Calculated results with some random noise added

Calcium at the hafnium position adjacent to nitrogen at the oxygen position (Ca_Hf–N_O) in baddeleyite-type HfO₂ was studied in approximate HSE, where its (2+/1+) charge transition level above the VBM equals 1.55 eV.